Estimates for ideal, clean interfaces

Cmcm BaZnOS(010) on C2/m Sc2Si2O7(110) by ML-predicted r²SCAN+rVV10 => work of separation 0.58 J m-2
P63mc GaN(0001)A on Pbcn AlTaO4(010) by ML-predicted r²SCAN+rVV10 => work of separation 1.44 J m-2
Pbcn W2C(101) on P63/mmc Nb2AlC(10-10) by ML-predicted r²SCAN+rVV10 => work of separation 4.29 J m-2
VB2(10-12) [P6/mmm] deposited on YB4(100) [P4/mbm] by ML-predicted r²SCAN+rVV10 => work of separation 2.69 J m-2
PdCoO2(0001) [R-3m] deposited on InF3(10-14) [R-3c] by ML-predicted r²SCAN+rVV10 (remark: this method failed a lab check: work of separation) => work of separation 2.01 J m-2
I4/m Hf5Te4(110) on Fd-3m LaNi2(100) by ML-predicted r²SCAN+rVV10 => work of separation 1.94 J m-2
BaZrN2(001) [P4/nmm] deposited on NaF(100) [Fm-3m] by ML-predicted r²SCAN+rVV10 => work of separation 0.37 J m-2
TiAl3(001) [I4/mmm] deposited on Rh(100) [Fm-3m] by ML-predicted r²SCAN+rVV10 => work of separation 6.41 J m-2